Neural-network predictions for possibly hypothetical materials.

monoclinic Bi2CuInO6 [No. 7] | ML-r2SCAN+U | VB1–VB2 splitting in the spin channel of the VBM 0.03 eV
Cs2MoBr4Cl2 [C2/m] | ML-r2SCAN+U+rVV10 | VB1–VB2 splitting in the spin channel of the VBM 0.06 eV
monoclinic AuV(SO4)2 [No. 12] | ML-r2SCAN+U | VB1–VB2 splitting in the spin channel of the VBM 0.14 eV
ReSn(SeO4)2 [P42/mcm] | ML-r2SCAN+U | VB1–VB2 splitting in the spin channel of the VBM 0.01 eV